Machine-learning estimates, not calculations

formula	symmetry	system	method	result
alpha-Al2O3	R-3c	C on O's site next to Fe on Al's site	ML-HSE06	binding energy (C_O (q = -1) + Fe_Al (q = 0) -> (C_O-Fe_Al) (q = -1), positive = bound) 1.28 eV
cubic Sc2O3	Ia-3	C on O's site next to interstitial Li	ML-estimated HSE06	binding energy (C_O (q = -2) + Li_i (q = +1) -> (C_O-Li_i) (q = -1), positive = bound) 1.1 eV
rutile GeO2	-	Nb_Ge–As_Ge pair	ML-estimated HSE06	binding energy (As_Ge (q = -1) + Nb_Ge (q = +1) -> (As_Ge-Nb_Ge) (q = 0), positive = bound) 1 eV
bixbyite In2O3	Ia-3	interstitial Co next to interstitial Cu	ML-HSE06	binding energy (Co_i (q = +2) + Cu_i (q = +1) -> (Co_i-Cu_i) (q = +3), positive = bound) -0.44 eV
low quartz (SiO2)	-	Cd_Si–As_Si pair	estimated HSE06	binding energy (n-type limit, EF = Ec, positive = bound) -1.27 eV
anatase (TiO2)	-	Na_Ti–F_O pair	ML-estimated HSE06	binding energy (F_O (q = +1) + Na_Ti (q = 0) -> (F_O-Na_Ti) (q = +1), positive = bound) 0.48 eV
ZnTe	-	V_Zn–Mn_Zn pair	ML-estimated HSE06	binding energy (Mn_Zn (q = -1) + V_Zn (q = -2) -> (Mn_Zn-V_Zn) (q = -3), positive = bound) -0.6 eV
monoclinic ordered Hf0.5Zr0.5O2	Pc	Cr_i–Ta_Zr pair, ordered arrangement of the alloy atoms	ML-estimated HSE06	binding energy (Ta_Zr (q = -1) + Cr_i (q = -1) -> (Ta_Zr-Cr_i) (q = -2), positive = bound) 0.73 eV
GaN	-	Sb_Ga–Mn_Ga pair	ML-HSE06	binding energy (Mn_Ga (q = -1) + Sb_Ga (q = +2) -> (Mn_Ga-Sb_Ga) (q = +1), positive = bound) 0.96 eV
β-Ga2O3	-	W_Ga–Sr_Ga pair	estimated HSE06	binding energy (Sr_Ga (q = -1) + W_Ga (q = +3) -> (Sr_Ga-W_Ga) (q = +2), positive = bound) 1.28 eV
Si	-	Na_i–Co_i pair	ML-predicted HSE06	binding energy (Co_i (q = +1) + Na_i (q = +1) -> (Co_i-Na_i) (q = +2), positive = bound) -0.28 eV
3C-SiC	-	Cr_i–C_Si pair	estimated HSE06	binding energy (C_Si (q = 0) + Cr_i (q = +3) -> (C_Si-Cr_i) (q = +3), positive = bound) 1.86 eV